Estimates for ideal, clean interfaces

According to ML-r²SCAN+rVV10, TaN(10$\bar{1}$0) [P$\bar{6}$m2]/cubic FeCo(110) has an interface separation energy of 3.04 J m-2. At the ML-r²SCAN+rVV10 level, hexagonal Nb$_5$N$_6$(10$\bar{1}$0)/cubic BAs(110) (remark: this method failed a lab check: work of separation) shows an interface separation energy of 2.37 J m-2.